## Sc₁₂B₇Se₂N₁₉ (111) surface in #1
ML-RPBE results
adsorption energy of N by RPBE: 0.74 eV

## Ag₄WO₅ in #2, nitrogen at the oxygen position, in the growth regime where the defect forms most readily
ML-r2SCAN with HSE06 band edges results
remark: further charges may be stable
formation energy with Fermi level in mid gap: 3.68 eV

## Nb₃Os/Si(001), with interfacial B
ML-r2SCAN with HSE06 band edges results
remark: this method failed a lab check
electron barrier: 0.36 eV

## BiIn₂S₃ (011̄2) surface in #164
ML-r2SCAN+rVV10 results
work function: 4.33 eV

## MgBe2S3 in C2/c
ML-r2SCAN+rVV10 results
shear modulus: 52 GPa

## crystalline AgIr on amorphous HfO2 with 7 O/nm² between them
ML-DFT (r2SCAN) results
remark: a learned potential made the glass; this method failed a lab check
effective work function: 6.07 eV

## Sc₅Si₃ in #193
ML-DFT (r2SCAN) results
resistivity at 300 K: 97 μΩ cm

## La2AuSb4 in P-4m2, (211) surface
ML-DFT (r2SCAN) results
work function: 4.14 eV

## LaFe₄Sn₆ (102) surface in #121
ML-DFT (r2SCAN) results
surface energy: 0.85 J/m²

## ScB12 on β-Ga2O3(001)
ML-r2SCAN with HSE06 band edges results
remark: this method failed a lab check
electron barrier: 0.07 eV

## NaSbS₄ in #13
ML-hybrid DFT (HSE06) results
estimated band gap: 2.14 eV

## ZrZn₂CuNi₃ (100) surface in #12
ML-DFT (r2SCAN) results
surface energy: 1.76 J/m²